# ML estimates for real and hypothetical materials

formula, space group, case, theory, remark, result
trigonal indium boride In2B3, "P-3m1, no. 164", (0001) surface plane, ML-DFT (r2SCAN), -, E_vac − EF 4.04 eV
P42/mnm RuO2(100) on P-4m2 HgCdTe2(100) [zincblende (110)], -, -, ML-r2SCAN+rVV10 with HSE06 band edges, this method failed a lab check, n-type Schottky barrier height 0.00 eV
IrO2(100) (P42/mnm) contact to Cu2CdSiTe4(110) (I-42m), -, -, ML-r2SCAN+rVV10 with HSE06 band edges, this method failed a lab check, n-type Schottky barrier height 0.82 eV
ZnGeAs2, I-42d, As vacancy, ML-r2SCAN with HSE06 band edges, further charges may be stable, (0/-1) level relative to the valence band maximum 0.38 eV
Sn7Ni3, P4/mmm, (100) surface, ML-DFT (r2SCAN), -, surface energy γ 0.59 J/m²
amorphous Al37Co34Ba16B13 oxide, -, -, ML-DFT (r2SCAN), a learned potential made the glass, total dielectric constant (electronic + ionic) 9.7
KYAgHg2BCl10, P21/c, -, ML-hybrid DFT (HSE06), -, estimated bandgap energy 3.60 eV
cubic Mn, "I-43m, no. 217", dilute Si solute, ML-DFT (r2SCAN), -, solution energy referenced to the solute's elemental chemical potential -0.95 eV
monoclinic lanthanum osmium oxide La3Os2O10, "C2/m, no. 12", -, ML-hybrid DFT (HSE06), -, estimated bandgap energy 1.00 eV
triclinic KH3GeO4, "P-1, no. 2", -, ML-DFT (r2SCAN), -, hole effective mass mh* 14.5 m0
rhombohedral BiSiSe3, "R-3, no. 148", "(31-42) surface plane, from the bulk band edges", ML-r2SCAN+rVV10, -, IP 5.30 eV
crystalline Au3Cu electrode on a-HfO2, -, -, ML-DFT (r2SCAN), a learned potential made the glass, unrelaxed work of separation 0.60 J/m²
AgTi on amorphous HfSiO4, -, -, ML-DFT (r2SCAN), a learned potential made the glass; this method failed a lab check, effective workfunction Φ_eff 3.96 eV
LaAl0.75Lu0.25O3/BaZrO3 on BaTiO3(001), -, -, an ML model of a dielectric-dependent hybrid+SOC, this method failed a lab check, conduction-band edge of BaZrO3 above that of LaAl0.75Lu0.25O3 -1.37 eV
Mg0.25Zn0.75O/Mg0.125Zn0.875O on In0.3125Al0.6875N(0001), -, -, ML-HSE06+SOC, this method failed a lab check, conduction-band edge of Mg0.125Zn0.875O above that of Mg0.25Zn0.75O -0.18 eV
Mg3Al7, P-1, (12-1) surface, an ML model of the study of adsorption in HSE06 (starting from r2SCAN's structures), -, ΔE_H* (HSE06) -0.11 eV